Estimated by a model fitted to DFT

formula; theory; remark; work of separation per unit area [J/m^2]
Fm-3m Ir(100) on Fm-3m NiO(100); surrogate r2SCAN+rVV10; this method failed a lab check: work of separation; 1.61
CsCl-type TiRe(110)/orthorhombic Ba5Sb4(201) junction; surrogate r2SCAN+rVV10; this method failed a lab check: work of separation; 2.17
defect chalcopyrite ZnAl2Te4(100)/tetragonal KGa3(112) junction; surrogate r2SCAN+rVV10; -; 0.82
orthorhombic Ir2Si(010)/orthorhombic CoB(210) junction; surrogate r2SCAN+rVV10; -; 4.1
Co2Si-type Ni2Ge(001)/hexagonal HfB2(10-11) junction; surrogate r2SCAN+rVV10; -; 4.25
bct In(110)/tetragonal Ba2PbO4(112) junction; surrogate r2SCAN+rVV10; this method failed a lab check: work of separation; 1.46
cubic HoTe(100)/cubic YSe(100) junction; surrogate r2SCAN+rVV10; -; 0.63
Pm-3m TiRu(100) on Pm-3m ScPt3(111); surrogate r2SCAN+rVV10; -; 4.55